Machine-learning estimates.

| Crystal | Theory | Smallest cross-interface atomic separation [Å] |
|---|---|---|
| cubic TiRu (100) with a cubic YMg (100) overlayer, lattice match 4 | ML-r2SCAN+rVV10 | 2.6 |
| rutile-type ruthenium dioxide (110) with a hexagonal close-packed osmium (0001) overlayer | ML-r2SCAN+rVV10 | 2.0 |
| cubic Ca₃SnO (110) with a tetragonal tetrapalladium sulfide (110) overlayer | ML-r2SCAN+rVV10 | 2.5 |
| R-3m BaGeF6(01-12) on Cmc21 Bi2SiO5(100) | ML-r2SCAN+rVV10 | 2.4 |
| kesterite-type CZTS (100) with a D03 triiron silicide (100) overlayer | ML-r2SCAN+rVV10 | 2.2 |
| F-43m BeTe(110) on I-42m Cu2ZnGeSe4(001) | ML-r2SCAN+rVV10 | 2.6 |
| hexagonal tungsten diselenide (0001) with a cubic lead selenide (100) overlayer | ML-r2SCAN+rVV10 | 3.5 |
| P3221 SiO2(10-10) on Fm-3m K2Se(111) | ML-r2SCAN+rVV10 | 2.3 |
| trigonal tin diselenide (0001) with a NaCl-type potassium iodide (110) overlayer | ML-r2SCAN+rVV10 | 3.6 |
| orthorhombic ZrGeTe₄ (010) with a tetragonal cadmium tin phosphide (100) overlayer | ML-r2SCAN+rVV10 | 2.6 |
| P63mc GaN(0001)A on Fd-3m ScNi2(111) | ML-r2SCAN+rVV10 | 1.9 |
| P42/mnm MoO2(100) on P21/c ZnAs2(100) | ML-r2SCAN+rVV10 | 2.0 |
| cubic barium fluoride (110) with a PuBr3-type dysprosium chloride (001) overlayer, lattice match 2 | ML-r2SCAN+rVV10 | 2.5 |
| tetragonal AlInAs₂ (112) [zincblende (110)] with a cubic Mo₃Ge (110) overlayer | ML-r2SCAN+rVV10 | 2.5 |
| Fm-3m MgS(100) on F-43m LiAlGe(110) | ML-r2SCAN+rVV10 | 2.5 |
| cubic ruthenium aluminide (110) with a cubic titanium nitride (100) overlayer | ML-r2SCAN+rVV10 | 2.1 |
| cubic germanium (110) with a trigonal hafnium disulfide (0001) overlayer, lattice match 2 | ML-r2SCAN+rVV10 | 3.0 |
| α-Ge₃N₄ (101̄0) with a monoclinic lanthanum oxyorthosilicate (100) overlayer | ML-r2SCAN+rVV10 | 1.8 |
| Fd-3m Pd13Te3(100) on Pnma Sr2Sn(001) | ML-r2SCAN+rVV10 | 2.6 |
| titanium dioxide (110) [P4₂/mnm] with a β-BaB₂O₄ (112̄0) overlayer | ML-r2SCAN+rVV10 | 1.9 |
| tetragonal Hg₂GeSe₄ (001) with a cubic beryllium sulfide (110) overlayer | ML-r2SCAN+rVV10 | 2.5 |
| hexagonal ruthenium (101̄0) with a silicon carbide (100) [F4̄3m] overlayer | ML-r2SCAN+rVV10 | 2.0 |
| orthorhombic Bi₂TeO₆ (010) with a tetragonal TaRu (110) overlayer | ML-r2SCAN+rVV10 | 1.9 |
| tetragonal zinc germanium arsenide (110) with a cubic nickel monoaluminide (110) overlayer | ML-r2SCAN+rVV10 | 2.3 |
| Pnma IrGe(001) on Fm-3m SrTe(100) | ML-r2SCAN+rVV10 | 2.8 |
| monoclinic ScAl₃N₄ (010) [wurtzite (11-20)] with a face-centered cubic aluminum (110) overlayer | ML-r2SCAN+rVV10 | 1.8 |
| bixbyite gadolinium oxide (110) with a rhombohedral RbSmS₂ (101̄4) overlayer | ML-r2SCAN+rVV10 | 2.3 |
| silica (101) [I4̄2d] with an orthorhombic copper diselenide (010) overlayer | ML-r2SCAN+rVV10 | 1.9 |
| orthorhombic Ag₂GeS₃ (100) with a Nowotny–Juza lithium zinc phosphide (110) overlayer | ML-r2SCAN+rVV10 | 2.3 |
| rhombohedral Ge₄As₂Te₇ (0001) with a half-Heusler LiAlGe (100) overlayer | ML-r2SCAN+rVV10 | 2.7 |
| Fm-3m TiN(100) on F-43m AlAs(110) | ML-r2SCAN+rVV10 | 2.1 |
| Cmcm TiSi2(010) on Pm-3m MgAu(100) | ML-r2SCAN+rVV10 | 2.5 |